| Compound | Functional | Remark | Electron barrier [eV] |
|---|---|---|---|
| amorphous Hf0.7Ge0.3O2 on monolayer MoSe2 | ML-r2SCAN with hybrid band edges | a learned potential made the glass; this method failed a lab check | 1.4 |
| a-Ti0.8Nd0.2O1.9–4H-SiC interface | ML-r2SCAN with hybrid band edges | a learned potential made the glass; this method failed a lab check; 4f levels left out | -0.4 |
| a-Ta0.7In0.3O2.2–WSe2 monolayer interface | ML-r2SCAN with hybrid band edges | a learned potential made the glass; this method failed a lab check | 0.3 |
| a-Ge2Sm2O7–WSe2 monolayer interface | ML-r2SCAN with hybrid band edges | a learned potential made the glass; this method failed a lab check; 4f levels left out | 1.2 |
| a-Nb2O5–Si3Ge interface | ML-r2SCAN with hybrid band edges | a learned potential made the glass; this method failed a lab check | 0.3 |
| amorphous Ho0.6Ga0.4O1.5 on monolayer WS2 | ML-r2SCAN with hybrid band edges | a learned potential made the glass; this method failed a lab check; 4f levels left out | 2.0 |
| a-SiZrO4–InAlAs2 interface | ML-r2SCAN with hybrid band edges | a learned potential made the glass; this method failed a lab check | 2.1 |
| a-Al0.7Si0.3O0.37N0.86–InAs interface | ML-r2SCAN with hybrid band edges | a learned potential made the glass; this method failed a lab check | 3.1 |
| a-Nb0.9Zr0.1O2.45–3C-SiC interface | ML-r2SCAN with hybrid band edges | a learned potential made the glass; this method failed a lab check | 0.8 |
| a-B0.5Si0.5O0.7N0.7–MoS2 monolayer interface | ML-r2SCAN with hybrid band edges | a learned potential made the glass; this method failed a lab check | 2.8 |
| a-La0.7Mg0.3O1.35–GaN interface | ML-r2SCAN with hybrid band edges | a learned potential made the glass; this method failed a lab check | 1.6 |
| a-TaO1.82N0.45–WSe2 monolayer interface | ML-r2SCAN with hybrid band edges | a learned potential made the glass; this method failed a lab check | 0.0 |